Learned estimates of DFT results for possibly hypothetical materials (not first-principles results).

Crystal & Space group & Method & Maximum polar-mode LO frequency ωLO [1/cm] \\
\hline
CaY2Te2As4S8 & Pnma & ML-r2SCAN meta-GGA & 376 \\